Properties predicted by machine learning for possibly hypothetical materials:

Calculations on the interface between TiAl(101) and Nb2O5(110) with ML-r²SCAN+rVV10 (remark: this method failed a lab check) yield a work of separation (WoS) of 2.11 J m-2.
With ML-r²SCAN+rVV10, we obtain for the interface between W(110) and Sr2TiO4(001) (remark: this method failed a lab check) a work of separation (WoS) of 1.38 J m-2.
With ML-r²SCAN+rVV10, we obtain for Ce(111) on TiB(101) (FeB structure) (remark: this method failed a lab check) a work of separation (WoS) of 3.41 J m-2.
With ML-r²SCAN+rVV10, we obtain for the interface between Zn(0001) and MgF2(110) (remark: this method failed a lab check) a work of separation (WoS) of 0.38 J m-2.
Calculations on the interface between Fe(110) and YAlO3(100) with ML-r²SCAN+rVV10 (remark: this method failed a lab check) yield a work of separation (WoS) of 1.74 J m-2.
Calculations on the interface between Al(111) and TiO2-terminated SrTiO3(001) with ML-r²SCAN+rVV10 (remark: this method failed a lab check) yield a work of separation (WoS) of 1.32 J m-2.
With ML-r²SCAN+rVV10, we obtain for the interface between Sn(100) and MgO(001) (remark: this method failed a lab check) a work of separation (WoS) of 0.43 J m-2.
With ML-r²SCAN+rVV10, we obtain for the interface between Sb(0001) and OsO2(110) (remark: this method failed a lab check) a work of separation (WoS) of 1.28 J m-2.
With ML-r²SCAN+rVV10, we obtain for the interface between Cu(111) and β-silicon nitride-structured Si3N4(0001) (remark: this method failed a lab check) a work of separation (WoS) of 1.70 J m-2.
With ML-r²SCAN+rVV10, we obtain for the interface between Ag(111) and SnO2(101) (remark: this method failed a lab check) a work of separation (WoS) of 1.28 J m-2.
Calculations on Ir(111) on TaC(110) (rock salt structure) with ML-r²SCAN+rVV10 (remark: this method failed a lab check) yield a work of separation (WoS) of 5.12 J m-2.
With ML-r²SCAN+rVV10, we obtain for the interface between AgMg(110) and Ta-terminated Ta2N(0001) (remark: this method failed a lab check) a work of separation (WoS) of 3.26 J m-2.
Calculations on Ce(001) on HfN(110) (rock salt structure) with ML-r²SCAN+rVV10 (remark: this method failed a lab check) yield a work of separation (WoS) of 3.52 J m-2.
With ML-r²SCAN+rVV10, we obtain for the interface between Fe(110) and Hf-terminated SrHfO3(101) (remark: this method failed a lab check) a work of separation (WoS) of 1.77 J m-2.
With ML-r²SCAN+rVV10, we obtain for Co(0001) on SrF2(111) (fluorite structure) (remark: this method failed a lab check) a work of separation (WoS) of 0.50 J m-2.
With ML-r²SCAN+rVV10, we obtain for the interface between Bi(0001) and α-silicon nitride-structured Si3N4(0001) (remark: this method failed a lab check) a work of separation (WoS) of 0.44 J m-2.
Calculations on the interface between Au(001) and LaPO4(010) with ML-r²SCAN+rVV10 (remark: this method failed a lab check) yield a work of separation (WoS) of 0.53 J m-2.
Calculations on the interface between AgMg(110) and Si-terminated V3Si(111) with ML-r²SCAN+rVV10 (remark: this method failed a lab check) yield a work of separation (WoS) of 2.33 J m-2.
Calculations on the interface between Al(001) and Na2O(110) with ML-r²SCAN+rVV10 (remark: this method failed a lab check) yield a work of separation (WoS) of 1.43 J m-2.
With ML-r²SCAN+rVV10, we obtain for the interface between Ba(110) and Si-terminated Ti3SiC2(0001) (remark: this method failed a lab check) a work of separation (WoS) of 2.14 J m-2.
Calculations on the interface between Pt(111) and N-terminated tungsten carbide-structured TaN(10−12) with ML-r²SCAN+rVV10 (remark: this method failed a lab check) yield a work of separation (WoS) of 2.34 J m-2.
Calculations on AgMg(110) on Ta-ended Ta2N(10−11) (ε-Fe2N structure) with ML-r²SCAN+rVV10 (remark: this method failed a lab check) yield a work of separation (WoS) of 3.02 J m-2.
With ML-r²SCAN+rVV10, we obtain for Sr(001) on LiF(110) (rock salt structure) (remark: this method failed a lab check) a work of separation (WoS) of 0.40 J m-2.
Calculations on the interface between Pb(001) and Y2SiO5(001) with ML-r²SCAN+rVV10 (remark: this method failed a lab check) yield a work of separation (WoS) of 0.52 J m-2.
With ML-r²SCAN+rVV10, we obtain for the interface between Ru(0001) and SrMoO3(110) (remark: this method failed a lab check) a work of separation (WoS) of 2.40 J m-2.
Calculations on Cu3Au(111) on Ti-ended Ti5Si3(0001) (Mn5Si3 structure) with ML-r²SCAN+rVV10 (remark: this method failed a lab check) yield a work of separation (WoS) of 3.11 J m-2.
With ML-r²SCAN+rVV10, we obtain for the interface between Cu(111) and OsB2(110) (remark: this method failed a lab check) a work of separation (WoS) of 3.49 J m-2.
Calculations on the interface between Re(0001) and Sc-terminated ScB2(0001) with ML-r²SCAN+rVV10 (remark: this method failed a lab check) yield a work of separation (WoS) of 4.12 J m-2.
With ML-r²SCAN+rVV10, we obtain for the interface between Sr(001) and BaO-terminated BaZrO3(001) (remark: this method failed a lab check) a work of separation (WoS) of 0.73 J m-2.
Calculations on Pd(111) on V-ended VB2(0001) (aluminium diboride structure) with ML-r²SCAN+rVV10 (remark: this method failed a lab check) yield a work of separation (WoS) of 5.44 J m-2.
Calculations on the interface between Au(111) and C54-structured TiSi2(001) with ML-r²SCAN+rVV10 (remark: this method failed a lab check) yield a work of separation (WoS) of 2.60 J m-2.
Calculations on the interface between In(101) and Ca-terminated CaTiO3(010) with ML-r²SCAN+rVV10 (remark: this method failed a lab check) yield a work of separation (WoS) of 0.67 J m-2.